* Ag2 Tc1 Zn1 (R-3m): ML-r²SCAN, from the Fermi surface mean plasma energy ħω_p 5.72 eV
* Mn3 Nb2 O8 (100) (I41/a): ML-r²SCAN+U E_vac − E_VBM 5.12 eV